Machine-learning estimates, not calculations

Task: estimate the ML-estimated DFT-r2SCAN result for Nb hopping between interstitial positions in zinc blende InP (charge state +5).
Answer: migration barrier 2.54 eV